A (010)-oriented surface of orthorhombic Li₂MnN₂ (lithium manganese nitride) (Ibam) was studied in ML-r²SCAN, where its ionization potential equals 3.04 eV. Within ML-r2SCAN+rVV10, a (01-18)-oriented rhombohedral Sr₂SeBr₂ surface (R-3m) is found to have an ionization potential of 5.58 eV. a (100)-oriented triclinic ordered LaIn₂AgTe₁.₅Se₀.₅ surface (P1) was studied in ML-r2SCAN+rVV10, where its ionization potential equals 4.45 eV. Within ML-r²SCAN, a (001)-oriented surface of orthorhombic TlSe₂ (thallium selenide) (Pbca) is found to have an ionization potential of 4.52 eV. a (11-20)-oriented hexagonal InBSe₃ surface (P6₁) was studied in ML-r2SCAN+rVV10, where its ionization potential equals 5.79 eV. A (112)-oriented surface of orthorhombic Cd₃Ra₄O₇ (cadmium radium oxide) (Immm) was studied in ML-r2SCAN+rVV10, where its ionization potential equals 3.31 eV. The (041) surface of BaZr2O5 (Cmce) was studied in ML-r2SCAN+rVV10, where its ionization potential equals 5.38 eV. a (010)-oriented orthorhombic ZnAlAsSe surface (Pca2₁) was studied in ML-r²SCAN, where its ionization potential equals 5.58 eV. Within ML-r2SCAN+rVV10, a (111)-oriented orthorhombic Si₃TeSe₃ surface (Fmmm) is found to have an ionization potential of 5.27 eV. a (001)-oriented monoclinic AgCu₂HfTa₃O₁₁ surface (C2/c) was studied in ML-r2SCAN+U+rVV10, where its ionization potential equals 5.97 eV. A (001)-oriented surface of tetragonal CaZrN₂ (calcium zirconium nitride) (P4/nmm) was studied in ML-r2SCAN+rVV10, where its ionization potential equals 3.21 eV. Within ML-r2SCAN+rVV10, the (102) surface of Zn4O3Te (I-42m) is found to have an ionization potential of 5.60 eV.